Machine-learning estimates, not calculations

We ran estimated r2SCAN+rVV10 on TiSi₂(021) (Cmcm) with a monoclinic NbSe₃(101̄) overlayer and found that its work per unit area to separate the interface into two free surfaces is 0.68 J m⁻².
We ran estimated r2SCAN+rVV10 on hexagonal Hf₂S(0001) with a cubic TmAu(100) overlayer and found that its work per unit area to separate the interface into two free surfaces is 3.54 J m⁻².
We ran estimated r2SCAN+rVV10 on cubic Rb₂O(111) with a trigonal GaPO₄(0001) overlayer and found that its work per unit area to separate the interface into two free surfaces is 1.24 J m⁻².
When tetragonal TaP(001) with a tetragonal Gd₂BiO₂(103) overlayer is calculated with estimated r2SCAN+rVV10, the work per unit area to separate the interface into two free surfaces is 2.9 J m⁻².
When cubic Ir(100) with a tetragonal WSi₂(001) overlayer is calculated with estimated r2SCAN+rVV10, the work per unit area to separate the interface into two free surfaces is 5.47 J m⁻².
When orthorhombic InGaN₂(010) [wurtzite (10-10)] with a cubic Sr₃BiN(100) overlayer is calculated with estimated r2SCAN+rVV10, the work per unit area to separate the interface into two free surfaces is 1.8 J m⁻².
When cubic NdCd(111) with a tetragonal WSi₂(101) overlayer is calculated with estimated r2SCAN+rVV10, the work per unit area to separate the interface into two free surfaces is 2.7 J m⁻².
We ran estimated r2SCAN+rVV10 on tetragonal Ba₂ZrO₄(001) with a tetragonal Hf₂Si(001) overlayer (remark: this method failed a lab check: work of separation) and found that its work per unit area to separate the interface into two free surfaces is 1.41 J m⁻².
When tetragonal Ni₂B(101) with an orthorhombic PdSi(101) overlayer is calculated with estimated r2SCAN+rVV10, the work per unit area to separate the interface into two free surfaces is 3.55 J m⁻².
We ran estimated r2SCAN+rVV10 on cubic LaRu₂(111) with a cubic Pd(100) overlayer and found that its work per unit area to separate the interface into two free surfaces is 3.58 J m⁻².
When orthorhombic RuB₂(001) with an orthorhombic CaAg(010) overlayer is calculated with estimated r2SCAN+rVV10, the work per unit area to separate the interface into two free surfaces is 2.93 J m⁻².
We ran estimated r2SCAN+rVV10 on hexagonal Ti₂AlC(0001) with an orthorhombic CaAg(010) overlayer and found that its work per unit area to separate the interface into two free surfaces is 2.07 J m⁻².
When hexagonal TiSe(101̄0) with a cubic YNi₂(100) overlayer is calculated with estimated r2SCAN+rVV10, the work per unit area to separate the interface into two free surfaces is 2.13 J m⁻².
When cubic Cu₃VS₄(100) with a cubic Cu₃TaS₄(100) overlayer is calculated with estimated r2SCAN+rVV10, the work per unit area to separate the interface into two free surfaces is 1.35 J m⁻².
We ran estimated r2SCAN+rVV10 on tetragonal ZnF₂(100) with a tetragonal NbP(101) overlayer (remark: this method failed a lab check: work of separation) and found that its work per unit area to separate the interface into two free surfaces is 1.41 J m⁻².
When P213 PdGa(100) on I4/mcm Zr2Si(001) is calculated with estimated r2SCAN+rVV10, the work per unit area to separate the interface into two free surfaces is 3.52 J m⁻².